Approximate values from a learned model for known or invented materials (not simulated directly):

[ML-HSE06 on a learned potential's paths] Li4PtHfO6 (space group C2, monoclinic), interstitial Li (Li_i) diffusion, ion charge: 1, path: the easiest: migration barrier = 0.3 eV